# Predictions of a model fitted to DFT for real and hypothetical materials

Calculations on Al2Cs4F9H2O2Sb in P4/mmm, No. 123 with ML-r2SCAN shifted to the HSE06 gap yield a 589 nm birefringence of 0.038.
Calculations on Al2SrTe4 in P4/nbm, No. 125 with ML-r2SCAN+rVV10 shifted to the HSE06 gap yield a 589 nm birefringence of 0.226.